The following values are all machine-learning estimates of the named functional's results, rather than calculations or measurements. Some random noise has been added.

Q: What is the estimated HSE binding energy (positive if they attract) (between neutral defects) for the Mg_Si–Au_i pair in zinc-blende Si0.5Ge0.5 (atomically ordered alloy)? A: 1.4 eV.
In estimated HSE, the neutral binding energy (referenced to the two isolated neutral defects, positive if pairing is favoured) associated with one selenium atom in place of a host Mo atom as a nearest neighbour of carbon at a site normally held by Mo in monolayer MoTe2 is about 0.63 eV.
The estimated r²SCAN data give the relaxed work of separation (impurity left on the energetically preferred surface) for Al (111) in contact with AlN (10-10) across an interface containing 13.0 atoms/nm² of sulfur (remark: not checked against measurements) as 0.99 J m-2.
This section concerns Pd on Ge's site next to interstitial Nb in zinc-blende SiGe (F-43m, an ordered alloy), whose binding energy E_b for neutral pair from neutral constituents (positive means attraction) in estimated HSE is about 2.0 eV.
If estimated r²SCAN is used for an extra platinum atom between lattice sites at the interface of Si (100) with an overlayer of V3Ir (relaxed from COD 1523683) (remark: an idealized interface), the resulting best-site segregation energy (interface minus semiconductor interior) is -2.24 eV.
In estimated HSE, the binding energy (positive if they attract) (between neutral defects) associated with the (Cu(i)–Cu(Ge)) defect complex in zinc blende SiGe (ordered alloy phase) is about 1.5 eV.
The estimated r2SCAN+rVV10 result for the relaxed separation energy per unit area of a layer of Pt (111) on a substrate of AlF3 (01-12) with chromium at a dose of 2.8e14 cm^-2 sandwiched between them (remark: this method failed a lab check: a work of adhesion's change between two substrates) is 0.4 J m-2.
The complex binding energy (neutral pair from neutral constituents, positive = bound) that estimated HSE assigns to interstitial F next to interstitial Zn in diamond cubic Si (Fd-3m) is 0.75 eV.
